Note: every value here is a machine-learned estimate of the named method's result; none was calculated or measured. Some random noise has been added.

If you need the pairing energy (neutral pair from neutral constituents, energy cost of separating the pair) for the platinum-selenium pair (Pt_Ti–Se_O) in anatase (titanium dioxide), estimated HSE gives 1.27 eV.
Estimated HSE | a vacancy decorated with three In and one Bi on adjacent substitutional sites in diamond cubic Si (Fd-3m, No. 227) | full dissociation energy (cost of separating the cluster into a vacancy and individual dopants, all neutral) | 6.5 eV
Next is the Al (001)/LiF (001) (rock salt structure) interface after the addition of hydrogen at a coverage of 0.89 ML (remark: this method failed a lab check: a work of adhesion's change between two substrates), where estimated r2SCAN+rVV10 puts the interfacial work of separation (both surfaces relaxed, impurity retained by the one that binds it more strongly) at about 0.4 J m-2.
In the case of Li on Si's site next to interstitial H in zinc-blende SiGe (F-43m, an ordered alloy), the binding energy of the complex for neutral defects (energy cost of separating the pair) from estimated HSE is 2.2 eV.
Here the dopant segregation energy for antimony on a host lattice site where Zr (hcp) meets Ge (111) (remark: an idealized interface) is given by estimated r²SCAN as about -1.3 eV.
The estimated r²SCAN result for the work of separation (relaxed separated slabs minus the joined interface, per unit area, with the impurity on its preferred side) of an interface holding 6.7e14 chlorine atoms per square centimetre between RuAl (110) and IrO<sub>2</sub> (110) (rutile structure) (remark: not checked against measurements) is 0.40 J m-2.
For the bulk-to-interface transfer energy (dopant energy at the best interface site minus that in the semiconductor) of interstitial copper at the Ge (001) face beneath a layer of Er<sub>3</sub>Si<sub>5</sub> (remark: an idealized interface), estimated r²SCAN yields about -2.2 eV.
In the case of the Zn (0001)/Ti-terminated Ti<sub>2</sub>AlC (0001) (211 MAX structure) interface after the addition of 12.4 atoms of fluorine per square nanometre (remark: not checked against measurements), the interfacial work of separation from estimated r²SCAN is 0.0 J m-2.
With exchange and correlation described by estimated HSE, the pair binding energy for neutral pair from neutral constituents (positive = bound) for interstitial O next to interstitial Zn in wurtzite ZnO (P63mc) is 2.8 eV.
The estimated HSE result for the pair binding energy for neutral pair from neutral constituents (positive means attraction) of a lithium–cobalt defect pair (LiGa–CoIn) in CuAu-I ordered InGaAs2 (No. 115, ordered alloy phase) is 0.51 eV.
